| Formula | Symmetry | Functional | Result |
|---|---|---|---|
| Ba2Sr2Ga2HfTeO12 | R-3m | ML-r²SCAN | electronic permittivity by r2SCAN 4.1 |
| PmAl(BO3)2 | R-3 | ML-HSE06 | electronic permittivity 3.1 |
| GeNbO3N | No. 4 | ML-r²SCAN | electronic permittivity by r2SCAN 5.4 |
| titanyl nitrate | No. 24 | ML-r2SCAN and PBEsol+U | electronic permittivity 3.5 |
| Al4Se3S3 | No. 4 | ML-r²SCAN | electronic permittivity by r2SCAN 4.8 |
| RbNbN2 | Pbca | ML-r²SCAN | electronic permittivity by r2SCAN 5.5 |
| Mg3B2N4 | No. 71 | ML-r2SCANh | electronic permittivity 3.5 |
| yttrium sulfide | No. 14 | ML-r²SCAN | electronic permittivity 6.4 |
| TaPrF8 | No. 11 | ML-HSE06 | electronic permittivity 2.3 |
| PbVO4H | No. 7 | ML-r²SCAN | electronic permittivity by r2SCAN 4.7 |
| Fe2Ti2O7 | Fd-3m | ML-r²SCAN | electronic permittivity by r2SCAN 7.5 |
| BGaO2 | No. 166 | ML-r²SCAN | electronic permittivity 5.2 |
| KCaP | P-62m | ML-r2SCAN0 | electronic permittivity 5.2 |
| copper molybdate | No. 13 | ML-r²SCAN | electronic permittivity 6.9 |
| PbCs2P2S6 | No. 14 | ML-HSE06 | electronic permittivity 4.4 |
| KBa9W3CN13 | P21212 | ML-HSE06, on the structure from r2SCAN | electronic permittivity in HSE06 4.6 |